Estimates for ideal, clean interfaces

[ML-predicted r2SCAN+rVV10] tetragonal Pd4S(100)/NaCl-type TmN(100) (remark: this method failed a lab check: work of separation): work of separation per unit area = 2.38 J/m^2
[ML-predicted r2SCAN+rVV10] CsCl-type TiTc(100)/tetragonal PtS(001) (remark: this method failed a lab check: work of separation): work of separation per unit area = 3.97 J/m^2
[ML-predicted r2SCAN+rVV10] hexagonal Ta3AlC2(0001)/hexagonal AlN(11-20) (remark: this method failed a lab check: work of separation): work of separation per unit area = 2.77 J/m^2
[ML-predicted r2SCAN+rVV10] tetragonal FePt(100)/hexagonal LiPd(10-10): work of separation per unit area = 3.29 J/m^2
[ML-predicted r2SCAN+rVV10] P42/mnm MoO2(100) on Pnma YScO3(110) (remark: this method failed a lab check: work of separation): work of separation per unit area = 1.6 J/m^2
[ML-predicted r2SCAN+rVV10] orthorhombic YF3(010)/orthorhombic RuSb2(110): work of separation per unit area = 0.33 J/m^2
[ML-predicted r2SCAN+rVV10] TiSi2(001) [Fddd]/cubic NiAl(111): work of separation per unit area = 3.74 J/m^2
[ML-predicted r2SCAN+rVV10] Ga(010)–β-YF3-type YF3(010) interface (remark: this method failed a lab check: a work of adhesion's change between two substrates): interface separation energy = 0.25 J/m^2
[ML-predicted r2SCAN+rVV10] bcc Cr(100)/orthorhombic SrN6(001) (remark: this method failed a lab check: work of separation): work of separation per unit area = 1.81 J/m^2
[ML-predicted r2SCAN+rVV10] Sc(0001)–B-type pentoxide-type Ta2O5(111) interface (remark: this method failed a lab check: a work of adhesion's change between two substrates): interface separation energy = 2.61 J/m^2
[ML-predicted r2SCAN+rVV10] Fm-3m TiN(100) on Pnnm OsAs2(101) (remark: this method failed a lab check: work of separation): work of separation per unit area = 1.64 J/m^2
[ML-predicted r2SCAN+rVV10] Pm-3m ZrRu(110) on Fm-3m CoSi2(110): work of separation per unit area = 4.05 J/m^2
[ML-predicted r2SCAN+rVV10] Pm-3m TlCl(110) on P-43m Cu3TaS4(110): work of separation per unit area = 0.67 J/m^2
[ML-predicted r2SCAN+rVV10] face-centered cubic Th(111)/P-Ti3AlC(100): work of separation per unit area = 2.77 J/m^2
[ML-predicted r2SCAN+rVV10] MgCu2-type HfMo2(110)/cubic InAs(110) (remark: this method failed a lab check: work of separation): work of separation per unit area = 2.75 J/m^2
[ML-predicted r2SCAN+rVV10] cubic CoGa(110)/full-Heusler Co2FeSi(111): work of separation per unit area = 3.77 J/m^2
[ML-predicted r2SCAN+rVV10] hexagonal BaAg5(10-10)/D019 Ti3Al(10-10): work of separation per unit area = 2.84 J/m^2
[ML-predicted r2SCAN+rVV10] orthorhombic CrB(021)/CrB-type TaB(001): work of separation per unit area = 5.41 J/m^2
[ML-predicted r2SCAN+rVV10] hexagonal Hf3Al3C5(0001)/hexagonal WS2(0001) (remark: this method failed a lab check: work of separation): work of separation per unit area = 1.9 J/m^2
[ML-predicted r2SCAN+rVV10] orthorhombic YGe3(010)/cubic LaRu2(100): work of separation per unit area = 3.69 J/m^2
[ML-predicted r2SCAN+rVV10] cubic ErAuSn(110)/trigonal ZrS2(0001): work of separation per unit area = 1.23 J/m^2
[ML-predicted r2SCAN+rVV10] Pm-3m SrTl(111) on Fm-3m Al(100): work of separation per unit area = 1.52 J/m^2
[ML-predicted r2SCAN+rVV10] NiAs-type RhTe(10-10)/cubic AgBr(100) (remark: this method failed a lab check: work of separation): work of separation per unit area = 0.4 J/m^2
[ML-predicted r2SCAN+rVV10] tetragonal Zr5Te4(100)/cubic LuS(100): work of separation per unit area = 0.6 J/m^2
[ML-predicted r2SCAN+rVV10] hexagonal Tc(10-11)/cubic Rb2Se(111) (remark: this method failed a lab check: work of separation): work of separation per unit area = 0.93 J/m^2
[ML-predicted r2SCAN+rVV10] body-centered cubic W(110)/hexagonal Mo2GaC(0001): work of separation per unit area = 6.01 J/m^2
[ML-predicted r2SCAN+rVV10] Pm-3m TiRu(110) on P63/mmc Ru(10-10): work of separation per unit area = 5.31 J/m^2
[ML-predicted r2SCAN+rVV10] body-centered cubic Na(111)/tetragonal AcOCl(001) (remark: this method failed a lab check: work of separation): work of separation per unit area = 0.11 J/m^2
[ML-predicted r2SCAN+rVV10] Pm-3m Ti3InN(111) on Fm-3m CaF2(111) (remark: this method failed a lab check: work of separation): work of separation per unit area = 0.85 J/m^2
[ML-predicted r2SCAN+rVV10] orthorhombic RuB2(001)/rhombohedral BaGeF6(01-12) (remark: this method failed a lab check: work of separation): work of separation per unit area = 0.89 J/m^2
[ML-predicted r2SCAN+rVV10] C2/c GdNbO4(110) on Fm-3m KBr(100): work of separation per unit area = 0.6 J/m^2
[ML-predicted r2SCAN+rVV10] hexagonal VB2(10-12)/orthorhombic V3B4(110): work of separation per unit area = 4.5 J/m^2